Surrogate-model predictions

At the ML-estimated HSE06 level, Ge on Al's site next to Li on La's site in rhombohedral LaAlO3 [R-3c] shows a pairing energy (> 0 is attractive) for EF at the VBM of 0 eV.

At the estimated HSE06 level, Mn on Hf's site next to Mo on Hf's site in HfO2 [Pca21] (remark: shallow levels aren't counted) shows an Ec − ε(-1/-2) of 2.42 eV.

According to ML-HSE06, the Ti_{Al}-Te_{N} complex in 2H-AlN (remark: shallow levels aren't counted) has an ε(+1/0) − Ev of 4.01 eV.

At the estimated HSE06 level, the Fe_{i}-V_{Ga} complex in 3C-GaP shows a pairing energy (> 0 is attractive) for V_{Ga}⁻¹ + Fe_{i}⁺¹ → (V_{Ga}–Fe_{i})⁰ of 1.58 eV.

At the ML-estimated HSE06 level, the Sn_{Al}-La_{Al} complex in sapphire (Al2O3) shows a pairing energy (> 0 is attractive) for neutral pair from neutral constituents of 0.18 eV.

According to ML-HSE06, the S_{O}-S_{O} complex in cubic O3Y2 [No. 206] (remark: shallow levels aren't counted) has an ε(+5/+4) − Ev of 0.09 eV.

At the ML-HSE06 level, the Fe_{i}-F_{i} complex in 4H-CSi [No. 186] shows a pairing energy (> 0 is attractive) for neutral pair from neutral constituents of 3.09 eV.

According to ML-HSE06, Na on Be's site next to interstitial F in wurtzite BeO [P63mc] has a pairing energy (> 0 is attractive) for Na_{Be}⁻¹ + F_{i}⁻¹ → (Na_{Be}–F_{i})⁻² of 0.08 eV.

At the estimated HSE06 level, the Ni_{i}-N_{i} complex in diamond cubic Si [No. 227] shows a pairing energy (> 0 is attractive) for N_{i}⁰ + Ni_{i}⁰ → (N_{i}–Ni_{i})⁰ of 0.76 eV.

At the ML-predicted r²SCAN level, Cl hopping between interstitial positions in MoS2 [No. 194] (bulk 2H, singly negative) shows a migration barrier of 1.01 eV.

At the estimated r²SCAN level, Ni migration by the interstitial mechanism in SrTiO3 [I4/mcm] (tetragonal, charge +2) shows a migration barrier of 2.06 eV.

At the ML-predicted HSE06 level, Mn on In's site next to W on In's site in InGaZnO4 [P2/m] (an ordered alloy) (remark: shallow levels aren't counted) shows an ε(+2/+1) − Ev of 2.68 eV.

According to surrogate HSE06, As on O's site next to interstitial H in β-Ga2O3 [C2/m] has a pairing energy (> 0 is attractive) for Fermi level at the host's own trapped hole's level of -1.33 eV.

At the estimated r²SCAN level, migration of the Br_{N}–V_{N} pair in BN [No. 194] (hexagonal, triply positive) shows a migration barrier of 5.12 eV.

At the ML-predicted HSE06 level, the N_{O}-Be_{Ge} complex in α-quartz GeO2 [No. 152] shows a pairing energy (> 0 is attractive) for Be_{Ge}⁻¹ + N_{O}⁰ → (Be_{Ge}–N_{O})⁻¹ of 1.26 eV.

At the ML-predicted r²SCAN level, Sb migration by the interstitial mechanism in TiO2 [I41/amd] (anatase, charge +1) shows a migration barrier of 1.12 eV.